Task: estimate the ML-HSE06 result for trigonal CuBiSn (space group P3m1, no. 156).
Answer: predicted Eg^SOC 0.0 eV